ML-r²SCAN+rVV10 predicts that V₈P₄H₁₆O₃ [P-1] has an estimated direct gap Eg^dir of 0.45 eV.
ML-r2SCAN gives NaAgCl₄F₁₆(110) [C2/c] an occupied surface-state energy referenced to the valence band top of 0.173 eV.